SrIn2Ba2 (P-3m1) was studied in ML-DFT-r2SCAN (remark: probably metallic, and in good metals electrons carry most of the heat), where its minimum phonon thermal conductivity equals 0.264 W m-1 K-1.

ordered Sr₁.₇₅Ca₀.₂₅AcSbS₂ (I4/mmm) was studied in ML-r2SCAN+rVV10, where its Young's modulus equals 81 GPa.